Surrogate-model predictions

surrogate r2SCAN+rVV10 run on Zn(0001)/WB(112) (remark: this method has passed no lab check, and failed one on pairs that react) finished: W_sep = 2.19 J/m2
surrogate r2SCAN+rVV10 run on F-43m BeSe(110) on R-3c LaAlO3(10-14) finished: W_sep = 2 J/m2
surrogate r2SCAN+rVV10 run on orthorhombic CrB(111) on top of tetragonal AgAuF4(110) (remark: this method failed a lab check: work of separation) finished: W_sep = 1.36 J/m2
surrogate r2SCAN+rVV10 run on cubic FeRh(100) on top of cubic Ir(111) finished: W_sep = 5.28 J/m2
surrogate r2SCAN+rVV10 run on tetragonal SrGa4(101) on top of tetragonal Sn(100) finished: W_sep = 1.15 J/m2
surrogate r2SCAN+rVV10 run on Pnma CoB(001) on R3m NiS(10-11) finished: W_sep = 3.11 J/m2
surrogate r2SCAN+rVV10 run on Pm-3m NiAl(110) on P4132 Nb3Al2C(100) finished: W_sep = 3.41 J/m2
surrogate r2SCAN+rVV10 run on P6422 TaSi2(10-10) on Pnma BaCu2Se2(001) (remark: this method failed a lab check: work of separation) finished: W_sep = 2.4 J/m2
surrogate r2SCAN+rVV10 run on cubic TmTl(111) on top of cubic TmIn3(110) finished: W_sep = 2 J/m2
surrogate r2SCAN+rVV10 run on hexagonal Nb3Te4(10-10) on top of cubic ZnTe(110) (remark: this method failed a lab check: work of separation) finished: W_sep = 0.66 J/m2
surrogate r2SCAN+rVV10 run on cubic Pt(111) on top of orthorhombic IrSi(101) finished: W_sep = 4.11 J/m2
surrogate r2SCAN+rVV10 run on P-3m1 Ni2In3(01-11) on C2/m CuAl(11-2) finished: W_sep = 2.25 J/m2
surrogate r2SCAN+rVV10 run on cubic TiRu(100) on top of monoclinic Nb2O5(001) (remark: this method failed a lab check: work of separation) finished: W_sep = 3.06 J/m2
surrogate r2SCAN+rVV10 run on Pnma K2SO4(001) on R-3m Sr3V2O8(01-12) finished: W_sep = 0.63 J/m2
surrogate r2SCAN+rVV10 run on cubic BaZrO3(110) on top of orthorhombic Ag2SeO4(011) finished: W_sep = 1.48 J/m2
surrogate r2SCAN+rVV10 run on rhombohedral Bi3Se4(0001) on top of cubic Bi2Ir2O7(111) finished: W_sep = 0.96 J/m2
surrogate r2SCAN+rVV10 run on orthorhombic ZrSi(010) on top of tetragonal Si3Ge(112) [diamond structure (110)] (remark: this method failed a lab check: work of separation) finished: W_sep = 2.14 J/m2
surrogate r2SCAN+rVV10 run on Pm-3m TbMg(100) on P42/mnm V8N(110) finished: W_sep = 3.19 J/m2
surrogate r2SCAN+rVV10 run on cubic Au(111) on top of cubic YZn(110) finished: W_sep = 2.97 J/m2
surrogate r2SCAN+rVV10 run on cubic Nb3Te(100) on top of tetragonal CaWO4(001) (remark: this method failed a lab check: work of separation) finished: W_sep = 1.71 J/m2
surrogate r2SCAN+rVV10 run on tetragonal Mo5Si3(100) on top of HfO2(001) [Pbca] (remark: this method failed a lab check: work of separation) finished: W_sep = 2.04 J/m2
surrogate r2SCAN+rVV10 run on orthorhombic TiB(001) on top of cubic Ir2P(100) finished: W_sep = 6.02 J/m2
surrogate r2SCAN+rVV10 run on trigonal Pd3P2S8(0001) on top of hexagonal BN(0001) finished: W_sep = 0.15 J/m2
surrogate r2SCAN+rVV10 run on cubic PaN(111) on top of cubic Nb(100) finished: W_sep = 3.78 J/m2